Surrogate-model predictions

| formula | theory | remark | interfacial work of separation [J m⁻²] |
|---|---|---|---|
| NbTe2(20-1) deposited on Fe4N(111) | estimated r2SCAN+rVV10 | - | 1.83 |
| P63/mmc Ho(0001) on Pbcn W2C(101) | estimated r2SCAN+rVV10 | - | 4.2 |
| Cu2SnTe3(010) deposited on orthorhombic SrZrO3(010) | estimated r2SCAN+rVV10 | this method failed a lab check: work of separation | 0.47 |
| WC(10-10) deposited on Nb5Si3(100) | estimated r2SCAN+rVV10 | - | 4.36 |
| Sc3InN(100) deposited on MnIr(112) | estimated r2SCAN+rVV10 | - | 3.27 |
| TiAl(101) deposited on Sr2GeSe4(010) | estimated r2SCAN+rVV10 | this method failed a lab check: work of separation | 1.3 |
| ScAlN2(110) [wurtzite (10-10)] deposited on Tl2PtCl6(110) | estimated r2SCAN+rVV10 | - | 0.73 |
| ScPt(111) deposited on ZrTe5(010) | estimated r2SCAN+rVV10 | - | 1.54 |